Approximate values: calculated results with some random noise added.

Note that the approximate HSE ΔEm ([0 0 1] direction) for bromine hopping between interstitial positions in α-quartz silicon dioxide (q = +1) is 0.32 eV.
Our approximate HSE estimate of the 3D migration barrier for bromine hopping between interstitial positions in rutile germanium oxide (q = -1) is 1.19 eV.
The approximate HSE 3D migration barrier for vacancy-mediated carbon diffusion on the oxygen sublattice in corundum aluminium oxide (q = 0) is about 2.73 eV.
Next is palladium hopping between interstitial positions in ordered ferroelectric Hf0.5Zr0.5O2 (q = +2), where approximate HSE puts the ΔEm ([1 0 0] direction) at 2.43 eV.
Approximate r²SCAN puts the ΔEm ([1 -1 1] direction) for chlorine hopping between interstitial positions in garnet Y3Al5O12 (q = -1) (remark: In r2SCAN a form with the displaced host atom further from the guest, or the host further rearranged, lies up to 0.7 eV below the lowest compact form) at about 0.46 eV.
Approximate HSE puts the 3D migration barrier for calcium hopping between interstitial positions in anatase titania (q = +2) at 1.0 eV.
For Co migration by the interstitial mechanism in HfO2 (P21/c, monoclinic, charge 0, unpaired electrons: 1), the migration barrier in the (1 0 0) plane expected from approximate HSE is 2.11 eV.
Applied to calcium hopping between interstitial positions in ordered crystalline indium gallium zinc oxide (q = +2), approximate HSE gives the ΔEm ([0 1 0] direction) as 1.4 eV.
The approximate HSE result for the 3D migration barrier of zinc hopping between interstitial positions in bixbyite scandium(III) oxide (q = +2) is about 0.5 eV.
